Surrogate-model predictions

[ML-r2SCAN+rVV10] BaNb₇O₉ (001) [P4/mmm] with a Ti₂AlC (0001) [P6₃/mmc] overlayer: work of separation = 2.48 J/m²
[ML-r2SCAN+rVV10] strontium (101̄1) [P6₃/mmc] with a ScPt (111) [Pm3̄m] overlayer: work of separation = 2.24 J/m²
[ML-r2SCAN+rVV10] Pnma Cr3C2(001) on Pn-3m Cu2O(110) (remark: this method failed a lab check: work of separation): work of separation = 2.72 J/m²
[ML-r2SCAN+rVV10] germanium dioxide (100) [P4₂/mnm] with a hafnium monosilicide (001) [Pnma] overlayer (remark: this method failed a lab check: work of separation): work of separation = 1.5 J/m²
[ML-r2SCAN+rVV10] silver iodide (111)A [F4̄3m] with a lead bromide (001) [Pnma] overlayer: work of separation = 0.3 J/m²
[ML-r2SCAN+rVV10] potassium oxide (111) [Fm3̄m] with a nickel monoboride (010) [Cmcm] overlayer (remark: this method failed a lab check: work of separation): work of separation = 0.57 J/m²
[ML-r2SCAN+rVV10] HoTl (100) [Pm3̄m] with a Nb₃Si₂ (100) [P4/mbm] overlayer: work of separation = 3.41 J/m²
[ML-r2SCAN+rVV10] bismuth (0001) in contact with Nb-terminated 211 MAX-type Nb₂AlC (0001) (remark: this method has passed no lab check, and failed one on pairs that react): work of separation = 2.13 J/m²
[ML-r2SCAN+rVV10] KSmS₂ (0001) [R3̄m] with a titanium disilicide (010) [Fddd] overlayer (remark: this method failed a lab check: work of separation): work of separation = 0.3 J/m²
[ML-r2SCAN+rVV10] 6H silicon carbide (0001)B with a sodium iodide (100) [Fm3̄m] overlayer: work of separation = 0.65 J/m²
[ML-r2SCAN+rVV10] calcium cyanamide (112̄0) [R3̄m] with a BaAgSb (0001) [P6₃/mmc] overlayer: work of separation = 0.37 J/m²
[ML-r2SCAN+rVV10] PtCoO₂ (0001) [R3̄m] with a ZrRh₃ (110) [Pm3̄m] overlayer: work of separation = 5.34 J/m²